A fitted model's guesses (not calculations):

| formula | symmetry | case | functional | remark | (+1/0) CTL above the VBM [eV] |
|---|---|---|---|---|---|
| RbHfF5 | Cmce | Ti on Hf's site | ML-DFT-HSE06 | further charges may be stable | 1.56 |
| Ra3SrSi2O8 | C2/c | C_O | ML-DFT-HSE06 | further charges may be stable | 2.71 |
| Rh2O3 | C2/m | La on Rh's site | ML-DFT-HSE06 | further charges may be stable | 0.38 |
| Li2PtO2 | Immm | v_O | ML-DD-RSH-CAM | further charges may be stable | 1.12 |
| Na2S | Fm-3m | Cl_S | ML-r2SCAN with HSE06 band edges | further charges may be stable | 3.41 |
| SrCa(TeO3)2 | P3 | O_i | ML-r2SCAN with HSE06 band edges | further charges may be stable | 0.94 |
| Rh2O3(II)-type Ga2O3 | - | Cl_O | ML-DFT-HSE06 | further charges may be stable | 4.35 |
| InGaO3 | P6_3/mmc | Si_Ga | ML-r2SCAN with HSE06 band edges | further charges may be stable | 3.25 |